Surrogate-model predictions

At the surrogate r2SCAN+rVV10 level, orthorhombic PdGe (101) on a cubic RuAl (111) substrate shows a work of separation of 4.17 J m-2.
At the surrogate r2SCAN+rVV10 level, Pm-3m MgPd(110) on I4/mcm Zr2Ni(101) shows a work of separation of 2.81 J m-2.
At the surrogate r2SCAN+rVV10 level, the Tl (0001)–ZrO2-terminated BaZrO₃ (001) interface (remark: this method failed a lab check: a work of adhesion's change between two substrates) shows a work of separation of 0.59 J m-2.
According to surrogate r2SCAN+rVV10, cubic Pd (100) on a rhombohedral Bi₂Te₂Se (0001) substrate (remark: this method failed a lab check: work of separation) has a work of separation of 1.58 J m-2.
At the surrogate r2SCAN+rVV10 level, cubic KZnF₃ (110) on a hexagonal InGaO₃ (112̄0) substrate shows a work of separation of 1.18 J m-2.
According to surrogate r2SCAN+rVV10, rhombohedral SrZrN₂ (101̄4) on a SiO₂ (001) (P4₁2₁2) substrate has a work of separation of 2.67 J m-2.
At the surrogate r2SCAN+rVV10 level, cubic TbMg (100) on a monoclinic Hf₂Te (001) substrate shows a work of separation of 1.88 J m-2.
At the surrogate r2SCAN+rVV10 level, P63/mcm Nb5N6(0001) on P4/mbm Ta3B2(111) shows a work of separation of 3.35 J m-2.